A fitted model's guesses for possibly hypothetical materials (not simulated directly):

HgCd2Te3 (space group Cc) by ML-r2SCAN+rVV10 → predicted minimum direct band gap with spin-orbit coupling 0.34 eV
Rb2Na4Tl3Hg6Cl21 (space group P63) by ML-r2SCAN+rVV10 → predicted minimum direct band gap with spin-orbit coupling 3.24 eV
Tl2CdSnS4 (space group I-42m) by ML-DFT-HSE06 → predicted minimum direct band gap with spin-orbit coupling 1.35 eV
Ga14H12P4PbSe2 (space group Pc) by ML-r2SCAN+rVV10 → predicted minimum direct band gap with spin-orbit coupling 1.60 eV